Crystal & Symmetry & Method & Mean linear thermal expansion at 300 K [ppm/K] \\
\hline
V$_3$Ge & Pm$\bar{3}$n & ML-r2SCAN & 8 \\